Estimates, from a fitted model

Columns: ML-estimated band gap [electronvolts]; ML-estimated volume per atom [Å^3]; ML-estimated thermal conductivity κ [W/(m K)]; ML-estimated Debye characteristic temperature [kelvin]; ML-estimated formation enthalpy [eV atom⁻¹]
strontium bismuth vanadium sulfide (Sr₂BiV₃S₁₁) 1.39, 23.2, 0.9, 236, -1.11
Rb₂Sn(PSe₃)₂ 2.01, 30.4, 0.62, 146, -0.64
lanthanum yttrium hydride (La₀.₆Y₀.₄H₃) 2.19, 10.62, 3.6, 425, -0.61
MnPbCO₃F 3.54, 13.52, 1.3, 295, -1.80
cadmium germanium nitride 2.24, 13.06, 21, 460, -0.13
lithium neodymium tantalum sulfide (Li₀.₃Nd₀.₅Ta₀.₅S₂) 1.21, 20.6, 1.1, 272, -1.69
B₂Mo(SrO₂)₆ 3.31, 14.31, 1.6, 368, -2.97
Na₂Zn₀.₈Hg₀.₂Ge₂S₆ 2.93, 23.2, 1.1, 238, -0.82